Task: estimate the ML-r2SCAN+rVV10 with HSE06 band edges result for bcc Mo(110) deposited on orthorhombic AlInN2(010) [wurtzite (10-10)] (remark: this method failed a lab check).
Answer: Schottky barrier height for electrons 0.40 eV

Q: What does ML-r2SCAN+rVV10 with HSE06 band edges give for CrB-type TaB(010) deposited on cubic SiGe(110) (remark: this method failed a lab check)?
A: The Schottky barrier height for electrons is 0.82 eV.

Task: estimate the ML-r2SCAN+rVV10 with HSE06 band edges result for Fm-3m Rh2P(100) on Fm-3m Cs2SnCl6(110) (remark: this method failed a lab check).
Answer: Schottky barrier height for electrons 0.26 eV

Task: estimate the ML-r2SCAN+rVV10 with HSE06 band edges result for Pnma NiGe(101) on R-3m TlBiS2(0001) (remark: this method failed a lab check).
Answer: Schottky barrier height for electrons -0.23 eV

Task: estimate the ML-r2SCAN+rVV10 with HSE06 band edges result for P63/mmc Ti2AlC(0001) on Fdd2 Sr3P4(010) (remark: this method failed a lab check).
Answer: Schottky barrier height for electrons 0.54 eV

Task: estimate the ML-r2SCAN+rVV10 with HSE06 band edges result for tetragonal ZrH2(101) deposited on wolframite InNbO4(110) (remark: this method failed a lab check).
Answer: Schottky barrier height for electrons 0.86 eV

Q: What does ML-r2SCAN+rVV10 with HSE06 band edges give for Fm-3m Au(100) on P21/c ZnAs2(100) (remark: this method failed a lab check)?
A: The Schottky barrier height for electrons is 0.58 eV.

Task: estimate the ML-r2SCAN+rVV10 with HSE06 band edges result for TiSi2(111) (Fddd) deposited on tetragonal Zr3GeO8(001) (remark: this method failed a lab check).
Answer: Schottky barrier height for electrons 1.21 eV

Q: What does ML-r2SCAN+rVV10 with HSE06 band edges give for rhombohedral Pd20Te7(11-20) deposited on tetragonal Si3Ge(110) [diamond structure (100)] (remark: this method failed a lab check)?
A: The Schottky barrier height for electrons is 0.47 eV.

Q: What does ML-r2SCAN+rVV10 with HSE06 band edges give for trigonal Sc2C(01-11) deposited on orthorhombic Ba2ZnAs2(010) (remark: this method failed a lab check)?
A: The Schottky barrier height for electrons is 0.06 eV.

Q: What does ML-r2SCAN+rVV10 with HSE06 band edges give for orthorhombic Cu2SnTe3(101) deposited on monoclinic ZrO2(111) (remark: this method failed a lab check)?
A: The Schottky barrier height for electrons is 1.46 eV.

Q: What does ML-r2SCAN+rVV10 with HSE06 band edges give for cubic TiRu(110) deposited on cubic TlBr(100) (remark: this method failed a lab check)?
A: The Schottky barrier height for electrons is 0.13 eV.

Q: What does ML-r2SCAN+rVV10 with HSE06 band edges give for Fm-3m Au(110) on F-43m LiZnP(110) (remark: this method failed a lab check)?
A: The Schottky barrier height for electrons is 1.10 eV.

Q: What does ML-r2SCAN+rVV10 with HSE06 band edges give for P4/nmm ZrS(001) on Pnma BaCu2Se2(101), fit 2 (remark: this method failed a lab check)?
A: The Schottky barrier height for electrons is 0.59 eV.

Task: estimate the ML-r2SCAN+rVV10 with HSE06 band edges result for cubic TiC(100) deposited on rhombohedral BiFeO3(11-20) (remark: this method failed a lab check).
Answer: Schottky barrier height for electrons 1.31 eV

Q: What does ML-r2SCAN+rVV10 with HSE06 band edges give for cubic ScPt3(100) deposited on cubic MgAl2O4(100), coincidence cell 2 (remark: this method failed a lab check)?
A: The Schottky barrier height for electrons is 3.32 eV.

Q: What does ML-r2SCAN+rVV10 with HSE06 band edges give for C15 YNi2(110) deposited on chalcopyrite AgAlTe2(110) (remark: this method failed a lab check)?
A: The Schottky barrier height for electrons is 0.92 eV.

Task: estimate the ML-r2SCAN+rVV10 with HSE06 band edges result for cubic ZrIr3(111) deposited on trigonal Ho2O2Se(0001) (remark: this method failed a lab check; 4f levels left out).
Answer: Schottky barrier height for electrons 1.63 eV

Q: What does ML-r2SCAN+rVV10 with HSE06 band edges give for P21/m MoTe2(001) on P21/c Pb2O3(10-1) (remark: this method failed a lab check)?
A: The Schottky barrier height for electrons is 0.48 eV.

Task: estimate the ML-r2SCAN+rVV10 with HSE06 band edges result for cubic RhSi(100) deposited on tetragonal Sr2TiO4(001) (remark: this method failed a lab check).
Answer: Schottky barrier height for electrons 0.44 eV

Q: What does ML-r2SCAN+rVV10 with HSE06 band edges give for Fd-3m LuIr2(111) on I41/a BaAu2O4(101) (remark: this method failed a lab check)?
A: The Schottky barrier height for electrons is 1.00 eV.

Q: What does ML-r2SCAN+rVV10 with HSE06 band edges give for tetragonal TiSb2(112) deposited on cubic C(100), coincidence cell 3 (remark: this method failed a lab check)?
A: The Schottky barrier height for electrons is 4.25 eV.

Q: What does ML-r2SCAN+rVV10 with HSE06 band edges give for cubic LuS(100) deposited on scheelite-type SrZnF4(001) (remark: this method failed a lab check)?
A: The Schottky barrier height for electrons is 0.63 eV.

Task: estimate the ML-r2SCAN+rVV10 with HSE06 band edges result for CrB-type TaB(010) deposited on tetragonal Ba4As2O(001) (remark: this method failed a lab check).
Answer: Schottky barrier height for electrons -0.17 eV

Q: What does ML-r2SCAN+rVV10 with HSE06 band edges give for WC-type MoP(10-10) deposited on monoclinic HfSe3(001) (remark: this method failed a lab check)?
A: The Schottky barrier height for electrons is 0.30 eV.

Task: estimate the ML-r2SCAN+rVV10 with HSE06 band edges result for hexagonal NbSe2(0001) deposited on tetragonal AlInAs2(001) [zincblende (100)] (remark: this method failed a lab check).
Answer: Schottky barrier height for electrons 1.25 eV

Task: estimate the ML-r2SCAN+rVV10 with HSE06 band edges result for cubic Sr3SnO(110) deposited on orthorhombic RuGa2(010) (remark: this method failed a lab check).
Answer: Schottky barrier height for electrons 0.70 eV

Task: estimate the ML-r2SCAN+rVV10 with HSE06 band edges result for P63/mmc Ti2AlC(0001) on P-1 Ca2V2O7(001) (remark: this method failed a lab check).
Answer: Schottky barrier height for electrons 0.65 eV

Q: What does ML-r2SCAN+rVV10 with HSE06 band edges give for cubic AuZn(110) deposited on hexagonal Sc2O2S(0001) (remark: this method failed a lab check)?
A: The Schottky barrier height for electrons is 1.18 eV.

Task: estimate the ML-r2SCAN+rVV10 with HSE06 band edges result for Pm-3m FeCo(110) on R-3m Bi2Te3(0001) (remark: this method failed a lab check).
Answer: Schottky barrier height for electrons -0.73 eV

Q: What does ML-r2SCAN+rVV10 with HSE06 band edges give for cubic Nb3Al2C(110) deposited on cubic ZnS(110) (remark: this method failed a lab check)?
A: The Schottky barrier height for electrons is 1.27 eV.

Task: estimate the ML-r2SCAN+rVV10 with HSE06 band edges result for cubic TiW(110) [bcc (110)] deposited on rhombohedral GeTe(11-20) (remark: this method failed a lab check).
Answer: Schottky barrier height for electrons 0.45 eV